Estimates from a network trained on simulations

ML-DFT (r2SCAN) gives rhombohedral Ge3InPbS2 (space group R-3m) a bulk modulus of 44 GPa. ML-DFT (r2SCAN) predicts that trigonal Ca2MgH6 (space group P-3m1) has a bulk modulus of 51 GPa.